Estimates, from a fitted model

# ML-estimated volume per atom [Å³]; ML-estimated bulk modulus K [gigapascals]
RbZrAsS5 = 26.1 22
Te2V2Se8SO2F12 = 19.47 17
Na6W6S2O25 = 13.57 45
CuH10C1.2Si2.8IN2 = 13.17 14
Sm0.37Ca0.63SnO3 = 12.79 170
CrMg2O9Pb2 = 14.04 75
DySbS4 (Imma) = 23.4 46
Rb2SnBr5.9I0.1 = 34.3 12
HC3Se3Cl = 19.11 11
K2SbBr3F2 (P212121) = 27.7 15
SrTlTaO4 = 15.56 80
ScH7C6Br4N = 15.80 10
CaCuSe2O6 = 14.48 43
Cd0.64Ba0.16In2.1Ag0.1Te4 = 34.8 26
C2Rh5Cl9 = 21.8 22
H2SiVO3SF3 = 12.24 28
ScC6 = 9.29 150
SrH7Se3C3N3O3 = 14.05 15
Lu2H4S3O12 = 11.77 45
K2NaAsO4 = 16.06 39
Cr3B7Cl0.75Br0.25O13 = 9.29 170
Rb2BiF6 = 18.24 22
Yb2InSbO7 = 12.33 180
Al8Pt5 = 15.81 170